Machine-learning estimates, not calculations

surrogate HSE06 run on baddeleyite-type HfO2, Be on Hf's site next to Nb on Hf's site finished: energy gain upon Be_Hf(0) + Nb_Hf(+1) → Be_Hf–Nb_Hf(+1) = 0.37 eV